A fitted model's guesses for materials that may not exist.

With ML-r2SCAN, we obtain for Fe₄AlIr (space group F4̄3m) an E-modulus of 214 GPa. With ML-r2SCAN, we obtain for CaMg₂Ru₁₅ (space group Fd3̄m) a T_vis of a 10 nm film of 10 %.